Estimates for ideal, clean interfaces

At the ML-predicted r2SCAN+rVV10 level, a film of Pd3S(001) on HfSe2(0001) (remark: this method failed a lab check: work of separation) shows a work of separation of 1.06 J/m².
At the ML-predicted r2SCAN+rVV10 level, a film of AlSb(110) on KNO3(11-20) shows a work of separation of 0.9 J/m².
At the ML-predicted r2SCAN+rVV10 level, a film of ZrTe(11-20) on Pd3Sn(100) shows a work of separation of 2.6 J/m².
At the ML-predicted r2SCAN+rVV10 level, a film of SrSn(010) on Ta2C(10-10) shows a work of separation of 2.23 J/m².